Rough figures, taken from calculations and perturbed at random

| formula | space group | system | theory | remark | result |
|---|---|---|---|---|---|
| zinc-blende GaAs | F-43m | As on Ga's site next to Se on As's site | approximate HSE | at or just beyond a band edge in HSE06 | transition level above valence band (+1/-1) 1.49 eV |
| monoclinic hafnia | P2_1/c | La replacing Hf neighboring N replacing O | approximate HSE | La_Hf–N_O(+5) may not be converged; La_Hf–N_O(+4) may not be converged; the host may rearrange around La_Hf–N_O(+4) | transition level above valence band (+5/+4) -0.15 eV |
| wurtzite GaN | P63mc | Li on Ga's site next to interstitial Li | approximate HSE | - | transition level above valence band (+1/0) -0.1 eV |
| cubic diamond (carbon) | - | substitutional As impurity neighboring a substitutional P impurity | approximate HSE | As_C–P_C(0) has rearranged away from the named sites; the host may rearrange around As_C–P_C(0) | transition level above valence band (+2/0) 2.59 eV |
| 4H-silicon carbide | - | F replacing C neighboring a Si vacancy defect | approximate HSE | - | transition level above valence band (+1/0) 1.85 eV |
| diamond cubic silicon | Fd-3m | substitutional Au impurity neighboring a Na interstitial defect | approximate HSE | - | transition level above valence band (+1/0) 0.11 eV |
| ordered Hf0.5Zr0.5O2 | Pc | Ga replacing Hf neighboring Mg replacing Hf, an ordered alloy | approximate HSE | the host may rearrange around Ga_Hf–Mg_Hf(0); the host may rearrange around Ga_Hf–Mg_Hf(-1) | transition level above valence band (0/-1) 1.43 eV |
| cubic Y2O3 | Ia-3 | Al on Y's site next to a vacancy of O | approximate HSE | - | transition level above valence band (-1/-2) 5.21 eV |
| cubic BAs | F-43m | Be on B's site next to C on As's site | approximate HSE | - | transition level above valence band (-1/-2) 0.43 eV |
| 2H-aluminum nitride | - | Hf replacing Al neighboring Si replacing Al | approximate HSE | - | transition level above valence band (+1/0) 4.8 eV |
| beta-silicon nitride | P6_3/m | antisite Si on the N sublattice neighboring a N vacancy defect | approximate HSE | - | transition level above valence band (+1/0) 1.64 eV |
| zinc-blende ZnSe | F-43m | vacancy of Se next to interstitial H | approximate HSE | - | transition level above valence band (+1/-1) 2.47 eV |